## Mg6V3Pt intermetallic in Pm-3m, #221
ML-r2SCAN results
vibrational free energy (600 K): -128 meV/atom

## magnesium radium copper oxide (Mg14RaCuO16) in P4/mmm, #123
ML-r²SCAN+U results
vibrational free energy (600 K): -30 meV/atom

## potassium nickel iridium oxide (K6Ni5IrO11) in Pnma, #62
ML-r²SCAN+U results
vibrational free energy (600 K): -79 meV/atom

## TiC3O8 in P1
ML-r2SCAN results
vibrational free energy (600 K): 26 meV/atom